Estimates for ideal, clean interfaces

| compound | functional | remark | result |
|---|---|---|---|
| orthorhombic Zr2Se(100)/cubic ZrO2(110) junction | ML-estimated r2SCAN+rVV10 | this method failed a lab check: work of separation | work of separation per unit area 1.49 J/m2 |
| tetragonal TiGa3(001)/tetragonal Nb3Si2(111) junction | ML-estimated r2SCAN+rVV10 | - | work of separation per unit area 3.41 J/m2 |
| tetragonal FePd(001)/cubic YRh2(100) junction | ML-estimated r2SCAN+rVV10 | - | work of separation per unit area 4.21 J/m2 |
| cubic ZrMo2(100)/orthorhombic IrGe(001) junction | ML-estimated r2SCAN+rVV10 | - | work of separation per unit area 4.6 J/m2 |
| Fm-3m Al(111) on I41/amd ThCl4(100) | ML-estimated r2SCAN+rVV10 | this method failed a lab check: work of separation | work of separation per unit area 0.16 J/m2 |
| orthorhombic NiSb2(010)/orthorhombic CaNb2O6(010) junction | ML-estimated r2SCAN+rVV10 | this method failed a lab check: work of separation | work of separation per unit area 0.47 J/m2 |
| orthorhombic W2C(010)/cubic LaRu2(111) junction | ML-estimated r2SCAN+rVV10 | - | work of separation per unit area 3.91 J/m2 |
| Pm-3m HfRu(100) on Fm-3m HoS(100) | ML-estimated r2SCAN+rVV10 | - | work of separation per unit area 2.58 J/m2 |
| cubic MgAu(110)/tetragonal Ta3B2(100) junction | ML-estimated r2SCAN+rVV10 | - | work of separation per unit area 2.79 J/m2 |
| cubic VN(100)/hexagonal Zr3Al3C5(0001) junction | ML-estimated r2SCAN+rVV10 | - | work of separation per unit area 2.21 J/m2 |
| tetragonal CuAu(110)/orthorhombic YCuS2(100) junction | ML-estimated r2SCAN+rVV10 | this method failed a lab check: work of separation | work of separation per unit area 1.07 J/m2 |
| rhombohedral YOF(0001)/trigonal TiS2(0001) junction | ML-estimated r2SCAN+rVV10 | - | work of separation per unit area 0.32 J/m2 |
| orthorhombic NiB(010)/cubic YbIn(100) junction | ML-estimated r2SCAN+rVV10 | - | work of separation per unit area 2.51 J/m2 |
| interface between Li(110) and BiOCl(001) | ML-estimated r2SCAN+rVV10 | this method failed a lab check: a work of adhesion's change between two substrates | interface separation energy 0.92 J/m2 |
| interface between Ca(111) and Li-terminated LiAlO2(101) | ML-estimated r2SCAN+rVV10 | this method failed a lab check: a work of adhesion's change between two substrates | interface separation energy 0.72 J/m2 |
| orthorhombic CaAg(001)/tetragonal Cu2CdSiTe4(001) junction | ML-estimated r2SCAN+rVV10 | this method failed a lab check: work of separation | work of separation per unit area 1.33 J/m2 |
| orthorhombic SrSn(010)/cubic Cu3TaSe4(110) junction | ML-estimated r2SCAN+rVV10 | this method failed a lab check: work of separation | work of separation per unit area 1.02 J/m2 |
| cubic Ta(100)/cubic SrPd2(110) junction | ML-estimated r2SCAN+rVV10 | - | work of separation per unit area 3.56 J/m2 |
| hexagonal CoSn(0001)/cubic Cu(110) junction | ML-estimated r2SCAN+rVV10 | - | work of separation per unit area 3.02 J/m2 |
| tetragonal Mo5Si3(100)/tetragonal HgI2(001) junction | ML-estimated r2SCAN+rVV10 | this method failed a lab check: work of separation | work of separation per unit area 1.48 J/m2 |
| Pa-3 RuTe2(110) on P-62m NaO(10-10) | ML-estimated r2SCAN+rVV10 | - | work of separation per unit area 1.1 J/m2 |
| cubic V(100)/tetragonal MgSb2O6(100) junction | ML-estimated r2SCAN+rVV10 | this method failed a lab check: work of separation | work of separation per unit area 4.24 J/m2 |
| cubic LiTl(110)/orthorhombic TiGe2(111) junction | ML-estimated r2SCAN+rVV10 | - | work of separation per unit area 1.19 J/m2 |
| monoclinic In2Si2O7(110)/orthorhombic K2PtS2(001) junction | ML-estimated r2SCAN+rVV10 | - | work of separation per unit area 0.45 J/m2 |